glassy 66.1Nb2O5–17.4B2O3–16.5SiO2 (mol%) by ML-r²SCAN with HSE06's shift (remark: a learned potential made the glass; this method failed a lab check) => predicted Tauc band gap 4.26 eV
tetragonal CaGa2SnN4 (102) (space group I-42m) by ML-r²SCAN => E_vac − E_VBM 4.46 eV
tetragonal Hg2AuAlTe4 (space group I-42m), temperature: 300 by ML-r²SCAN => κL (avg., isotopically pure, 300 K, r2SCAN-BTE) 0.42 W/m·K
orthorhombic Ca2Pt2Zn (031) (space group Immm) by ML-r²SCAN+rVV10 => work function Φ 3.20 eV
monoclinic SrCuP2O7 (space group P21/c), point defect V_P (q = 0), P-rich by ML-r²SCAN => formation energy E_f 11.66 eV
orthorhombic SrLa2Co2CuO8 (021) (space group Pmma) by ML-r²SCAN => γ_surf 1.20 J m-2
glassy Ge35Te55S10 by ML-r²SCAN (remark: a learned potential made the glass) => total dielectric constant (electronic + ionic) 24.0
trigonal KLiRe2O8 (space group P-3m1) by ML-r²SCAN => formation energy from the elements -2.01 eV per atom